Output of a DFT surrogate for materials that may not exist (not calculations):

[ML-r²SCAN+rVV10] Zr8Ag4Sn3Te15 in I4/m: estimated band gap = 0.00 eV
[ML-r²SCAN] Li2CdGeTe2Se2 in C2, (100) surface plane: ionization potential = 5.20 eV